formula  theory  electron barrier [eV]
InTaO₄(1̄11)/Ba(110) interface  ML-r2SCAN+rVV10 with HSE06 band edges  1.12
MgGa₂O₄(001)/Cu(111) interface  ML-r2SCAN+rVV10 with HSE06 band edges  1.66
polar orthorhombic hafnia-structured ZrO₂(110)/Sn(100) interface  ML-r2SCAN+rVV10 with HSE06 band edges  1.86
Sn-ended CaSnO₃(010)/Ag(111) interface  ML-r2SCAN+rVV10 with HSE06 band edges  1.46
Co(0001) on ThO2(110) (fluorite structure)  ML-r2SCAN+rVV10 with HSE06 band edges  2.95
LiCl(110)/Ag(001) interface  ML-r2SCAN+rVV10 with HSE06 band edges  3.73
MgTiO₃(101̄4)/TiAl(101) interface  ML-r2SCAN+rVV10 with HSE06 band edges  0.79
Sn-ended CaSnO₃(010)/TiN(001) interface  ML-r2SCAN+rVV10 with HSE06 band edges  0.48